Estimates, from a fitted model

For each compound: ML-estimated Debye temperature θ_D [kelvin]; ML-estimated linear thermal expansion coefficient [10⁻⁶/K]; ML-estimated formation enthalpy [eV/atom]; ML-estimated hardness [GPa]
Nb1 Se1 Zr1 (Im-3m): 319, 9.5, -0.95, 5.7
BaAuSi3: 353, 13.3, -0.41, 5.1
Fe1 K1 Sb1: 207, 25.1, -0.27, 2.13
In2 Pd2 Y1: 204, 14.6, -0.76, 3.71
Cl1 Pb1 Sr1: 165, 24.6, -1.63, 1.14
In$_{0.8}$Mn$_{1.2}$Bi (P6$_{3}$/mmc): 155, 18.1, -0.05, 1.24
Pr0.5Nd0.5Ni1.78As2: 312, 16.5, -0.89, 4.03
HgGa2: 157, 21.4, -0.02, 1.33
B1 Rh1: 517, 8.5, -0.43, 14.1
YNi2GeP: 398, 12.3, -0.90, 5.6
Rb8 S6 Si1: 167, 30.9, -1.33, 0.84
Ni$_{0.25}$Re$_{0.75}$: 416, 6.6, -0.10, 8.1
Bi1 Nb2 W5: 276, 6.4, 0.02, 7.3
C1 Er1 Ge2 Rh2 (I4/mmm): 295, 9.6, -0.60, 5.3
Ga13 Yb1: 256, 18.8, -0.18, 3.45
BaSbS: 199, 13.9, -1.50, 2.06